Compound	Symmetry	Theory	Result
tetragonal Zn3SiAs4	#121	ML-r2SCAN+rVV10	absorption of a small sphere in water (700 to 1350 nm) 21.4 μm²/μm³
tetragonal Cs2CaO2 (cesium calcium oxide)	#139	ML-r2SCAN+U+rVV10	hole mass (in the ab plane) 2.85 m_e